# Values estimated by a neural network for known or invented materials (not calculations)

## amorphous Ta–Y–Sb (40 at.% Ta, 4 at.% Y and 56 at.% Sb)
ML-r2SCAN with HSE06's shift results
remark: a learned potential made the glass; this method failed a lab check
predicted band gap energy by the Tauc method: 1.75 eV

## amorphous TiSnZnSiOx (Ti:Sn:Zn:Si = 64:19:9:8)
ML-r2SCAN with HSE06's shift results
remark: a learned potential made the glass; this method failed a lab check
predicted band gap energy by the Tauc method: 4.01 eV

## amorphous Nb-Si-Al-O-N (cation ratio Nb:Si:Al = 78:14:8, N/(N+O) = 0.09)
ML-r2SCAN with HSE06's shift results
remark: a learned potential made the glass; this method failed a lab check
predicted band gap energy by the Tauc method: 3.84 eV

## amorphous Al90Zr10 oxide
ML-r2SCAN with HSE06's shift results
remark: a learned potential made the glass; this method failed a lab check
predicted band gap energy by the Tauc method: 5.67 eV

## amorphous TiWNbSiOx (Ti:W:Nb:Si = 51:22:19:8)
ML-r2SCAN with HSE06's shift results
remark: a learned potential made the glass; this method failed a lab check
predicted band gap energy by the Tauc method: 4.06 eV

## amorphous TiBSiZrOx (Ti:B:Si:Zr = 75:19:4:2)
ML-r2SCAN with HSE06's shift results
remark: a learned potential made the glass; this method failed a lab check
predicted band gap energy by the Tauc method: 4.08 eV

## amorphous Ge–Te–S (30 at.% Ge, 52 at.% Te and 18 at.% S)
ML-r2SCAN with HSE06's shift results
remark: a learned potential made the glass; this method failed a lab check
predicted band gap energy by the Tauc method: 0.68 eV

## amorphous In–Te–Se (19 at.% In, 10 at.% Te and 71 at.% Se)
ML-r2SCAN with HSE06's shift results
remark: a learned potential made the glass; this method failed a lab check
predicted band gap energy by the Tauc method: 1.09 eV

## amorphous MgSiOx (Mg:Si = 54:46)
ML-r2SCAN with HSE06's shift results
remark: a learned potential made the glass; this method failed a lab check
predicted band gap energy by the Tauc method: 5.74 eV

## amorphous Si51Al43Ca6 oxide
ML-r2SCAN with HSE06's shift results
remark: a learned potential made the glass; this method failed a lab check
predicted band gap energy by the Tauc method: 6.45 eV

## amorphous Zr-Hf-Si-O-N (cation ratio Zr:Hf:Si = 34:33:33, N/(N+O) = 0.17)
ML-r2SCAN with HSE06's shift results
remark: a learned potential made the glass; this method failed a lab check
predicted band gap energy by the Tauc method: 4.18 eV

## amorphous Ni69W18Si13 oxide
ML-r2SCAN with HSE06's shift results
remark: a learned potential made the glass; this method failed a lab check
predicted band gap energy by the Tauc method: 4.15 eV

## amorphous Si–Sb–Se (15 at.% Si, 61 at.% Sb and 24 at.% Se)
ML-r2SCAN with HSE06's shift results
remark: a learned potential made the glass; this method failed a lab check
predicted band gap energy by the Tauc method: 0.36 eV

## amorphous SiAlSrOx (Si:Al:Sr = 52:24:24)
ML-r2SCAN with HSE06's shift results
remark: a learned potential made the glass; this method failed a lab check
predicted band gap energy by the Tauc method: 6.35 eV

## amorphous Hf-Al-La-O-N (cation ratio Hf:Al:La = 90:5:5, N/(N+O) = 0.12)
ML-r2SCAN with HSE06's shift results
remark: a learned potential made the glass; this method failed a lab check
predicted band gap energy by the Tauc method: 4.29 eV

## amorphous TaAlTeOx (Ta:Al:Te = 52:40:8)
ML-r2SCAN with HSE06's shift results
remark: a learned potential made the glass; this method failed a lab check
predicted band gap energy by the Tauc method: 4.68 eV